Output of a DFT surrogate for real and hypothetical materials (not simulated directly):

the ZrTe2/single-layer h-BN junction was studied in ML-r²SCAN+rVV10 with HSE06 band edges (remark: this method failed a lab check), where its electron Schottky barrier equals 3.85 eV. Within ML-DD-RSH-CAM, F on O's site in Ba4Bi2O [I4mm] (remark: further charges may be stable) is found to have a (+/0) level relative to the valence band maximum of 1.15 eV. Within ML-r²SCAN+rVV10 with HSE06 band edges, a N-on-Se substitution (N_Se) in InGeSe3 [P-31m] (remark: further charges may be stable) is found to have a (0/-) level relative to the valence band maximum of 0.55 eV. dipotassium cyanurate (K2C3O3N3H) [Cmcm] was studied in ML-r²SCAN, where its m_h* equals 9.2 m0. the AlAs0.6875P0.3125/Al0.6875Ga0.3125As0.5625P0.4375 heterojunction (substrate: AlAs0.875P0.125(001)) was studied in ML-HSE06 + SOC (remark: this method failed a lab check), where its VBO (AlAs0.6875P0.3125 relative to Al0.6875Ga0.3125As0.5625P0.4375) equals -0.15 eV. Within ML-r²SCAN+U, Fe and Ni on each other's sites in FeNiF4 [C2/c] (charge: 0) is found to have a formation energy of a close antisite pair of 0.31 eV. Within ML-HSE, a N-on-Si substitution (N_Si) in Ca3SiO [Imma] (remark: further charges may be stable) is found to have a (0/-) level relative to the valence band maximum of 0.52 eV. S and Se on each other's sites in Ge2SeS [P21/m] (charge: 0) was studied in ML-r²SCAN+rVV10, where its formation energy of a close antisite pair equals -0.03 eV.